Task: estimate the ML-HSE06 with spin-orbit coupling where it matters, averaged at 300 K, over all directions result for Ca6Cr5Sn9O30 [C2/c] (carriers: holes).
Answer: average effective mass of holes with the HSE06 hybrid functional 12.8 m₀

Q: What does ML-r²SCAN+rVV10 give for Cu$_2$HgSiSe$_3$S [Cm]?
A: The effective mass of holes is 0.78 m₀.

Task: estimate the ML-HSE06 with spin-orbit coupling where it matters, averaged at 300 K, over all directions result for AgCuAl$_2$Te$_2$Se$_2$ [C2].
Answer: average effective mass of holes with the HSE06 hybrid functional 0.70 m₀

Task: estimate the ML-r²SCAN+U result for Na$_6$Cr$_3$Si$_{12}$Ni$_3$O$_{35}$ [P-1].
Answer: effective mass of holes 15.9 m₀

Q: What does ML-r²SCAN+rVV10 give for Y$_4$V$_2$O$_{11}$ [P1]?
A: The effective mass of holes is 5.9 m₀.

Q: What does ML-r²SCAN+U+rVV10 give for orthorhombic perovskite NaNiF$_3$?
A: The effective mass of holes is 7.2 m₀.

Task: estimate the ML-r²SCAN+rVV10 result for CaGa$_2$Se$_4$ [I422].
Answer: effective mass of holes 0.71 m₀

Q: What does ML-DFT (r2SCAN) give for SrCaLa$_2$Zr$_2$N$_6$ [Cmm2]?
A: The effective mass of holes is 0.87 m₀.

Task: estimate the ML-DFT (r2SCAN) result for La$_3$Cd$_2$Sb$_3$O$_{14}$ [R-3m].
Answer: effective mass of holes 2.96 m₀

Q: What does ML-r²SCAN+rVV10 give for NaBiS$_2$ [Pa-3]?
A: The effective mass of holes is 0.81 m₀.

Task: estimate the ML-HSE06+SOC result for AgHg$_2$GaS$_4$ [I-42m].
Answer: effective mass of holes 0.99 m₀

Q: What does ML-DFT (r2SCAN) give for SrCa3Se4 [P4/mmm]?
A: The effective mass of holes is 0.75 m₀.